Calculated results with some random noise added

monoclinic HfO2, complex of S in place of one O atom and substitutional Ta on the Hf sublattice by approximate HSE06 (remark: a level of S_O–Ta_Hf may be missing) -> neutral complex dissociation energy -0.08 eV